These calculated values have been blurred a little, so none is exact.

We report the approximate r2SCAN trap level E_t − E_v (0/1-) for a pair made of a Ta substitutional on Mo and interstitial H in molybdenite (molybdenum disulfide) (P6_3/mmc, hexagonal) as about 1.16 eV.
The approximate r2SCAN trap level E_t − E_v (1+/0) for a pair made of a substitutional Au dopant and interstitial O in silicon is 0.7 eV.
According to approximate PBE0, the trap level E_t − E_v (0/2-) for a pair made of interstitial H and interstitial N in monoclinic hafnium oxide (remark: H_i–N_i(-2) can rearrange into a lower defect; the host may rearrange around H_i–N_i(-2); H_i–N_i can rearrange into a lower defect) equals 3.80 eV.
According to approximate HSE06, the trap level E_t − E_v (1+/1-) for a pair made of a N substitutional on O and a Ti substitutional on Hf in ordered Hf0.5Zr0.5O2 (Pc, monoclinic, modeled as an ordered alloy) equals 1.80 eV.
Result for a pair made of an O substitutional on S and a Ti substitutional on Mo in 2H-molybdenum disulfide, approximate r2SCAN level, trap level E_t − E_v (1-/2-): 0.7 eV.
For a pair made of a B substitutional on Si and a Mg substitutional on Si in α-quartz silica (P3_221, trigonal) (remark: B_Si–Mg_Si(-3) may not be converged), approximate PBE0 gives the trap level E_t − E_v (2-/3-) as about 5.8 eV.
System: a pair made of a Be substitutional on Al and a Zr substitutional on Al in aluminum nitride (remark: at or just beyond a band edge in HSE06); functional: approximate HSE06; trap level E_t − E_v (1-/2-): 6.17 eV.
For the trap level E_t − E_v (1-/3-) for Ta on Hf's site next to Zr on Hf's site in HfO2 (Pca21), the approximate r2SCAN value is about 4.5 eV.
Based on approximate r2SCAN, the trap level E_t − E_v (2-/4-) for a pair made of a B substitutional on Be and a B substitutional on Be in wurtzite beryllium oxide (remark: the host may rearrange around B_Be–B_Be(-4); B_Be–B_Be(-4) may not be converged) is estimated at 6.96 eV.
Approximate HSE06 trap level E_t − E_v (2+/1+) for a pair made of a Mg substitutional on Sc and a vacant Sc site in cubic scandium oxide (Ia-3, cubic) (remark: Mg_Sc–v_Sc(+2) can rearrange into a lower defect; the host may rearrange around Mg_Sc–v_Sc(+2); Mg_Sc–v_Sc(+1) can rearrange into a lower defect; the host may rearrange around Mg_Sc–v_Sc(+1)): 0.63 eV.
For a pair made of a C substitutional on O and a vacant O site in monoclinic zirconia, we find the approximate PBE0 trap level E_t − E_v (1-/2-) to be about 5.64 eV.
The approximate r2SCAN result for the trap level E_t − E_v (1+/0) of a pair made of a Cl substitutional on S and a Se substitutional on S in molybdenite (molybdenum disulfide) (P6_3/mmc, hexagonal) (remark: Cl_S–Se_S(0) has its parts in two layers) is about 0.61 eV.
Applied to a pair made of a B substitutional on Si and a Mg substitutional on Si in β-silicon nitride (P6_3/m, hexagonal), approximate HSE06 gives the trap level E_t − E_v (0/2-) as about 1.53 eV.
If approximate r2SCAN is used for a vacant Ga site in CuAu-I ordered In0.5Ga0.5As (P-4m2, tetragonal, modeled as an ordered alloy) (remark: v_Ga can rearrange into a lower defect), the resulting trap level E_t − E_v (1-/2-) is about 0.23 eV.
We report the approximate HSE06 trap level E_t − E_v (2+/0) for a pair made of a Zn substitutional on Ga and a vacant P site in gallium phosphide as about -0.07 eV.
The approximate r2SCAN trap level E_t − E_v (0/1-) for a pair made of an O substitutional on As and a vacant Ga site in gallium arsenide is about 0.02 eV.
With approximate PBE0, the trap level E_t − E_v (0/1-) for a pair made of a S substitutional on O and a Zr substitutional on Hf in m-hafnium oxide is about 5.74 eV.
For a pair made of a C substitutional on Si and interstitial Na in α-quartz silica (remark: C_Si–Na_i can rearrange into a lower defect), the approximate PBE0 trap level E_t − E_v (2+/1+) is 0.86 eV.
